crystal; symmetry; case; theory; remark; result
CuCr2N8·H2O; C2/c, monoclinic; -; ML-r²SCAN; -; shear modulus G 32 GPa
ZnVO(SeO3)2 (10-1); P21/c, monoclinic; -; ML-RPBE; -; adsorption energy of NH2 calculated with the RPBE functional 0.6 eV
P4/n SrBr2(001) on F-43m GaAs(110); -; -; ML-r2SCAN+rVV10 with HSE06 band edges; -; valence band step from GaAs to SrBr2 -2.3 eV
CuI(110) [F-43m] on a RuSe2(100) [Pa-3] substrate; -; -; ML-r2SCAN+rVV10; this method failed a lab check; work of interfacial separation 0.7 J/m2
polarite (Pd2PbBi); -; (010) surface plane; ML-r²SCAN; -; WF 4.1 eV
ZrW2(110) [Fd-3m]/MgTe(10-10) [P63mc] contact; -; -; ML-r2SCAN+rVV10 with HSE06 band edges; this method failed a lab check; Schottky barrier height for electrons 1.3 eV
UFe6W2O18; Pmmn, orthorhombic; -; ML-r2SCAN+U; -; effective mass of a hole (m*h) 2.7 m0
YCo2Si2; I4/mmm, tetragonal; Co_Si–Si_Co double antisite, charge: 0; ML-r²SCAN; -; energy required to interchange two atoms on nearby lattice sites 2.8 eV
Zr14Ti3N20 (110); P42/mnm, tetragonal; -; ML-r²SCAN; -; WF 2.7 eV
1L GaTe/TiSe2; -; -; ML-r2SCAN+rVV10 with HSE06 band edges; this method failed a lab check; Schottky barrier height for electrons 1.7 eV
a-SiO2–Na2O–K2O (75 mol% SiO2, 12.5 mol% Na2O, 12.5 mol% K2O); -; -; ML-r²SCAN; a learned potential made the glass; static dielectric constant 5.7
AlSb/InAs0.1875P0.8125 on GaSb(001); -; -; ML-HSE06+SOC; this method failed a lab check; valence band step from InAs0.1875P0.8125 to AlSb 0.4 eV
Ba in Ir at 600 K; -; -; ML-r²SCAN; -; Gibbs free energy of grain boundary segregation -2.7 eV
Y3CuTe2; C2/m, monoclinic; -; ML-r2SCAN+rVV10; -; heat of formation -1.1 eV/atom
Ce2Ti3Nb9Al7 (111); F-43m, cubic; -; ML-RPBE; -; N adsorption energy (RPBE) -2.5 eV
Li4In6Se11; C2, monoclinic; As_Se; an ML model of the study of a defect (r2SCAN+rVV10, against HSE06's band edges); further charges may be stable; mid-gap defect formation energy in the most favourable chemical-potential limit 1.2 eV
Mn2B; P-3m1, trigonal; -; ML-r²SCAN; -; αV/3 at 300 K 11 ppm/K
a-Ge40Sb19Se14S27 (at.%); -; -; ML-HSE; a learned potential made the glass; estimated band gap excluding tail states 1.6 eV
Mg9ZrGa2C2N12; Cm; neutral N vacancy, N-rich; ML-r²SCAN; -; formation energy E_f 2.3 eV
Sc3IrO6; R-3; Ag on Sc's site, in the growth that favours it most; ML-r2SCAN with HSE06 band edges; further charges may be stable; defect formation energy E^f for a mid-gap Fermi level -0.3 eV
Fm-3m CsF(100) on P4/nmm LaOBr(001); -; -; ML-r2SCAN+rVV10 with HSE06 band edges; -; valence band step from LaOBr to CsF 0.7 eV
Ra2InNbO6 (100); Fm-3m, cubic; -; ML-RPBE; -; adsorption energy of CO calculated with the RPBE functional -0.4 eV
Ba6Pd2PtAu; R3; (0001) surface; ML-r²SCAN; -; surface formation energy 0.4 J/m2
LaTiAuZn; I4/mcm, tetragonal; -; ML-r²SCAN; -; ħω_p 2.8 eV
Sc2Sb3Pt3; P3m1; -; ML-r2SCAN+rVV10; -; heat of formation -0.9 eV/atom
Mg4Ga7As6; Im-3m, cubic; -; ML-r²SCAN; -; electrical resistivity at 300 K 62 μΩ·cm
Ba(BF4)2; C2/m, monoclinic; Cs_Ba; ML-HSE; further charges may be stable; (0/-) thermodynamic transition level above the valence band edge 1.6 eV
SrAlInS4; Pm, monoclinic; -; ML-HSE; -; estimated band gap Eg 3.0 eV
LaHfNbO6; P-1, triclinic; -; an ML model of a calculation of effective masses (r2SCAN on HSE06's structure, without spin-orbit coupling); -; average hole effective mass 4 m0
Ru3TiO; Pm-3m; -; ML-r2SCAN+rVV10; -; heat of formation -0.7 eV/atom
BaGaF5; P212121, orthorhombic; -; ML-r²SCAN; -; effective mass of a hole (m*h) 18 m0
Cu3S2O6Cl2 bilayer; -; -; ML-r2SCAN+rVV10; this method failed a lab check; interlayer separation energy 0.25 J/m2